formula, symmetry, system, theory, remark, result
amorphous As75Y25 oxynitride with 9% N, -, -, ML-r²SCAN, a learned potential made the glass, predicted Eg (with band tails) 3.12 eV
glassy Si-Mg-Al-O (cation ratio Si:Mg:Al = 36:35:29), -, -, ML-r²SCAN, a learned potential made the glass, ΔEf -2.98 eV/atom
platinum (Pt), -, dilute Sb dopant, ML-r²SCAN, -, enthalpy of dissolution of the solute from its elemental form -0.57 eV
strontium zinc mercury fluoride SrZnHgF6, P312, -, ML-r²SCAN+U, -, conduction-band effective mass 0.64 m_e
Zr-Pd-Rh compound Zr2PdRh, Fm-3m, -, ML-GGA-PBEsol, -, predicted band gap Eg 0.00 eV
Sc-Ni compound ScNi2, Cmmm, (100) facet, an ML model of the study of adsorption in HSE06+D4 (starting from r²SCAN's structures), -, N adsorption energy (HSE06+D4) -1.47 eV
SrCrO4, I41/a, -, ML-r²SCAN+U, -, incompressibility 77 GPa
Ba2Cu3VS6, C2/c, -, ML-r²SCAN, without LO-TO splitting, highest-frequency Γ mode without LO–TO splitting 477 1/cm
Mn-Al-Zn compound MnAlZn6, P4/mmm, -, ML-r²SCAN, -, shear modulus μ 43.0 GPa
Ag2MgSiSe3S, Cm, nitrogen at the selenium position (N(Se)), ML-r²SCAN with HSE06 band edges, further charges may be stable, charge-state transition level (-1/0) referenced to the VBM 0.30 eV
Ge2N3H, P6_3/m, -, ML-r²SCAN, -, formation energy per atom -0.17 eV/atom
KPb2Mg2V3O12, I4_1/acd, -, "ML-r²SCAN+U, with HSE06's ε∞", -, static k value 18.3